Estimates for ideal, clean interfaces

Q: What does ML-predicted r2SCAN+rVV10 give for Fm-3m SrO(100) on Pm-3m TlBr(110)?
A: The ideal work of separation (W_sep) is 0.5 J m-2.

Q: What does ML-predicted r2SCAN+rVV10 give for Nb₃Au(100) deposited on In(001)?
A: The ideal work of separation (W_sep) is 2.7 J m-2.

Q: What does ML-predicted r2SCAN+rVV10 give for KErTe₂(10-11) deposited on CaSe(100)?
A: The ideal work of separation (W_sep) is 0.3 J m-2.

Q: What does ML-predicted r2SCAN+rVV10 give for Cmmm Ta5B6(010) on F-43m BAs(110) (remark: this method failed a lab check: work of separation)?
A: The ideal work of separation (W_sep) is 3.1 J m-2.